| Crystal | Symmetry | System | Theory | Remark | Result |
|---|---|---|---|---|---|
| monolayer phosphorene on graphite | - | - | ML-r2SCAN+rVV10 with HSE06 band edges | this method failed a lab check | ΦBn 0.74 eV |
| YPO₄ | I4₁/amd, tetragonal | - | ML-r2SCAN meta-GGA | - | estimated bandgap energy 6.65 eV |
| RhH₁₀Au₄OSn₂Cl₃ | P1, triclinic | - | ML-HSE06 hybrid DFT | - | estimated bandgap energy 1.70 eV |
| TiNi₆Zn₅ | P4/n, tetragonal | - | ML-r2SCAN meta-GGA | - | shear modulus 65 GPa |
| AgErTe₂(202̄5) slab | R3̄m, rhombohedral | from the bulk band edges | ML-HSE06 hybrid DFT | 4f levels left out | IP 5.17 eV |
| Sr₆HfB₂As₃ | P4/mmm, tetragonal | - | ML-r2SCAN meta-GGA | - | estimated bandgap energy 0.00 eV |
| trigonal HfTe₂(0001) contact to cubic RbGeI₃(110) | - | - | ML-r2SCAN+rVV10 with HSE06 band edges | this method failed a lab check | ΦBn 0.41 eV |
| CeAsS | Pnma, orthorhombic | - | ML-r2SCAN meta-GGA | - | estimated bandgap energy 0.00 eV |
| face-centered cubic Al | - | dilute solid solution of tantalum | ML-r2SCAN meta-GGA | - | ΔH_sol (elemental solute reference) -0.74 eV |
| Ir(111) on Nb₂C(011̄1) (anti-CdI2 type) | - | - | ML-r2SCAN+rVV10 | this method failed a lab check | work of separation 4.82 J/m^2 |
| cubic ScNiSb(110) on top of tetragonal Cu₂HgSiTe₄(001) | - | - | ML-r2SCAN+rVV10 | this method failed a lab check | work of separation 1.35 J/m^2 |
| InGaAs₂ with an a-B₀.₈Sm₀.₂O₁.₅ overlayer | - | - | ML-r2SCAN with hybrid band edges | a learned potential made the glass; this method failed a lab check; 4f levels left out | conduction-band offset ΔEc (B₀.₈Sm₀.₂O₁.₅ minus InGaAs₂) 4.26 eV |
| Lu₃ZrS₄ | P2/c, monoclinic | - | ML-r2SCAN meta-GGA | - | E_f -2.02 eV/atom |
| Ti₄ZnSi₇ | I4/m, tetragonal | - | ML-r2SCAN meta-GGA | - | bulk resistivity at room temperature 26.1 uOhm cm |
| YIr2 on AlN(000-1) | - | - | ML-r2SCAN with HSE06 band edges | this method failed a lab check | ΦBn 1.67 eV |
| Rb₄Cu₆O₅ | P6̄2c, hexagonal | - | ML-r2SCAN meta-GGA | - | bulk modulus K 24.7 GPa |
| Li₄MgCuBi₃Se₈(010) slab | P1̄, triclinic | from the bulk band edges | ML-r2SCAN+rVV10 | - | IP 4.88 eV |
| kesterite Ag₂ZnSiS₄ | - | - | ML-HSEsol | without LO-TO splitting | ω_max(Γ) 506 cm^-1 |
| amorphous As14Si15Se43Te28 | - | - | ML-HSE06 hybrid DFT | a learned potential made the glass | estimated bandgap without tail states 1.97 eV |
| AgSbS₂ | C2/c, monoclinic | F dopant on a S site | an ML model of the study of a defect (r2SCAN+rVV10, against HSE06's band edges) | further charges may be stable | mid-gap defect formation energy in the most favourable chemical-potential limit 0.87 eV |
| Y(101̄0) contact to ML PtS₂ | - | - | ML-r2SCAN+rVV10 | - | unrelaxed work of adhesion 5.84 J/m^2 |
| Y₂Cu₂Tl(111) slab | Cmmm, orthorhombic | - | an ML model of the study of adsorption in HSE06 (starting from r2SCAN+rVV10's structures) | - | HSE06 adsorption energy of H -0.79 eV |
| CdBeSi₂P₄ | I4̄, tetragonal | S dopant on a P site, growth conditions giving the lowest defect formation energy | ML-r2SCAN with HSE06 band edges | further charges may be stable | defect formation energy E^f for a mid-gap Fermi level 0.87 eV |
| ZrO₂(CO₂) | C2, monoclinic | - | ML-r2SCAN+rVV10 | - | me* 2.01 m₀ |